Machine-learning estimates, not calculations

Formula  Space group  System  Method  Result
InP  F-43m  interstitial Ti atom, q = +3, zinc-blende  surrogate r2SCAN  migration barrier 1.6 eV
rutile SnO2  -  diffusing Nb interstitials with charge +2  ML-predicted r2SCAN  kinetic barrier to long-range diffusion 1.28 eV
θ-Al2O3  -  interstitial Bi with charge +1  surrogate r2SCAN  long-range migration barrier 0.8 eV
quartz-type GeO2  -  Mn_int [0]  ML-estimated HSE06  energy barrier for diffusion (excluding formation) 0.52 eV
GaN  -  interstitial Re atoms in the +1 charge state, wurtzite  estimated r2SCAN  diffusion barrier 1.71 eV
HfO2  -  As_O-V_O pair with charge -1, monoclinic  ML-r2SCAN  kinetic barrier to long-range diffusion 3.25 eV
ZnS  -  -3 state of Zn-site Cu with an adjacent Zn vacancy, zinc-blende  surrogate r2SCAN  migration barrier 1.39 eV
TiC  Fm-3m  Re_Ti + V_Ti complex, rock-salt  ML-predicted r2SCAN  hopping barrier for long-range diffusion 5.22 eV
bixbyite In2O3  -  N on interstitial sites in charge state +1  ML-r2SCAN  activation energy for migration 1.78 eV
WSe2  -  Ca in interstitial configuration in the +2 charge state, bulk 2H  ML-predicted r2SCAN  migration energy 1.5 eV
Ru  P63/mmc  vacancy-assisted P on Ru sites (with V_Ru), hcp  ML-predicted r2SCAN  migration enthalpy 1.79 eV
silicon  -  interstitially diffusing W in charge state -1  estimated r2SCAN  migration enthalpy 1.42 eV
rhombohedral LiTaO3  -  Co(i) in charge state +3  ML-r2SCAN  migration enthalpy 2.15 eV
SiC  P63mc  Mo migration by the vacancy mechanism, 4H, on Si's site, paired with a vacancy of Si, charge -1  estimated r2SCAN  migration barrier 3.89 eV
YOF  R-3m  interstitially diffusing Ta, q = +2, rhombohedral  ML-predicted HSE06  migration barrier 1.84 eV
BeO  P63mc, No. 186  vanadium interstitial migration, wurtzite, net charge +5  ML-predicted r2SCAN  migration barrier 2.93 eV
AlAs  F-43m  migration of interstitial F, zinc-blende, charge +1  ML-HSE06  migration enthalpy 1.82 eV
ZrO2  -  +1 state of B_i, tetragonal  ML-predicted r2SCAN  migration enthalpy 1.26 eV
cuprite Cu2O  -  Zr on interstitial sites carrying total charge +4  ML-estimated r2SCAN  migration barrier 1.04 eV
SnO  P4/nmm  interstitial lanthanum diffusion, tetragonal, charge +3  estimated r2SCAN  migration barrier 1.17 eV
YF3  -  Fe_int(+1), orthorhombic  ML-estimated HSE06  energy barrier for diffusion (excluding formation) 0.93 eV
BAs  F-43m  interstitial H diffusion, zinc-blende, charge -1  ML-estimated r2SCAN  kinetic barrier to long-range diffusion 1.13 eV
LaAlO3  R-3c  migration of interstitial In, rhombohedral, charge +1  ML-estimated r2SCAN  migration barrier 1.12 eV
ZnTe  F-43m  interstitial Pt diffusion, zinc-blende, charge +2  surrogate r2SCAN  migration enthalpy 0.79 eV
CdTe  F-43m  Hf(i) [+4], zinc-blende  estimated r2SCAN  migration barrier 1.48 eV
wurtzite ZnO  -  vacancy-assisted Se on O sites (with V_O) carrying total charge 0  ML-estimated HSE06  migration barrier 2.98 eV
GaP  -  W_Ga with a neighbouring V_Ga carrying total charge -2, zinc-blende  estimated r2SCAN  migration barrier 2.49 eV
TiSi2  Fddd  P substituting Ti and migrating via a Ti vacancy, C54  estimated r2SCAN  activation energy for migration 3.64 eV
ZnSe  F-43m  Ru_i^0, zinc-blende  estimated HSE06  rate-limiting migration barrier 0.86 eV
AlN  P63mc  +2 state of interstitial Mn atoms, wurtzite  estimated HSE06  migration barrier 2.08 eV
Nb  Im-3m  Sr migration by the vacancy mechanism, bcc, on Nb's site, paired with a vacancy of Nb  ML-estimated r2SCAN  migration enthalpy 1.3 eV
Ir  -  substitutional I on the Ir sublattice diffusing with a Ir vacancy, fcc  ML-estimated r2SCAN  energy barrier for diffusion (excluding formation) 2.2 eV